Surrogate-model predictions

tetragonal BaS3(001) on a β-CdUO4(010) substrate was studied in ML-predicted r2SCAN+rVV10, where its work of separation equals 0.59 J/m².

Within ML-predicted r2SCAN+rVV10, cubic Fe(110) on a D03 LaMg3(100) substrate is found to have a work of separation of 2.71 J/m².

Within ML-predicted r2SCAN+rVV10, body-centered cubic Nb(110) on a monoclinic MgV2O6(001) substrate (remark: this method failed a lab check: work of separation) is found to have a work of separation of 2.53 J/m².

P63mc InN(10-10) on P4/nmm BaHfN2(001) was studied in ML-predicted r2SCAN+rVV10, where its work of separation equals 1.05 J/m².